Surrogate-model predictions

1. Pm-3m BaMoO3(100) on Pm-3m HoHg(110): ML-predicted r²SCAN+rVV10 work of separation (WoS) 2.5 J/m²
2. cubic PrCd(110)/hexagonal Ti5Si3(10-11): ML-predicted r²SCAN+rVV10 work of separation (WoS) 2.4 J/m²
3. La(111) on SiO2(101) (α-cristobalite structure): ML-predicted r²SCAN+rVV10 (remark: this method failed a lab check: a work of adhesion's change between two substrates) interfacial cleavage energy 0.3 J/m²
4. hexagonal Zr5Si3(0001)/hexagonal Sc5Si3(0001): ML-predicted r²SCAN+rVV10 work of separation (WoS) 3.7 J/m²
5. CuAu(101) on Sr-ended SrSnO3(010) (orthorhombic perovskite structure): ML-predicted r²SCAN+rVV10 (remark: this method failed a lab check: a work of adhesion's change between two substrates) interfacial cleavage energy 0.8 J/m²
6. P213 CoSi(100) on P63/mmc Ta4AlC3(0001): ML-predicted r²SCAN+rVV10 work of separation (WoS) 4.5 J/m²
7. P63/mmc Lu(0001) on F-43m CdS(100): ML-predicted r²SCAN+rVV10 (remark: this method failed a lab check: work of separation) work of separation (WoS) 2.7 J/m²
8. cubic Mo3Si(100)/orthorhombic CuSe2(001): ML-predicted r²SCAN+rVV10 work of separation (WoS) 3.2 J/m²